tetragonal ZnSiAs2 (I-42d, no. 122) by ML-r2SCAN + SOC -> r2SCAN gap with the coupling 1.35 eV
monoclinic Y2ScBMo2O12 (C2/c, no. 15) by ML-r2SCAN + SOC -> r2SCAN gap with the coupling 3.41 eV
rhombohedral strontium calcium tungsten oxide (SrCa2WO6) (R3, no. 146) by ML-r2SCAN + SOC -> r2SCAN gap with the coupling 3.81 eV
triclinic C10H8N2Ge (P-1, no. 2) by ML-r2SCAN + SOC -> r2SCAN gap with the coupling 2.12 eV
C10H8GeAsO4 (P-1) by ML-r2SCAN + SOC -> r2SCAN gap with the coupling 3.49 eV
trigonal MgTlSO3 (P-3m1, no. 164) by ML-r2SCAN + SOC -> r2SCAN gap with the coupling 3.25 eV
monoclinic Ba2GaGeAs (P21/m, no. 11) by ML-r2SCAN + SOC -> r2SCAN gap with the coupling 0.10 eV
Ar2K2Li2GeSe8 (P-4m2) by ML-r2SCAN + SOC -> r2SCAN gap with the coupling 1.32 eV
rhombohedral Cs8OBr3Cl3 (R-3m, no. 166) by ML-r2SCAN + SOC -> r2SCAN gap with the coupling 2.06 eV
monoclinic UCu2H2W2O10 (C2, no. 5) by ML-r2SCAN + SOC -> r2SCAN gap with the coupling 1.26 eV
monoclinic sodium lithium oxide (Na2Li8O5) (C2/m, no. 12) by ML-r2SCAN + SOC -> r2SCAN gap with the coupling 4.44 eV
monoclinic Ge12H12Cl2N2Te (P21/m, no. 11) by ML-r2SCAN + SOC -> r2SCAN gap with the coupling 1.49 eV
triclinic C12H22O4Pb (P-1, no. 2) by ML-r2SCAN + SOC -> r2SCAN gap with the coupling 4.45 eV
monoclinic strontium calcium zinc silicide (SrCa6ZnSi4) (P21/c, no. 14) by ML-r2SCAN + SOC -> r2SCAN gap with the coupling 0.47 eV
triclinic Ra(PF6)2 (P1, no. 1) by ML-r2SCAN + SOC -> r2SCAN gap with the coupling 8.11 eV
Sc3BO6 (R-3) by ML-r2SCAN + SOC -> r2SCAN gap with the coupling 4.78 eV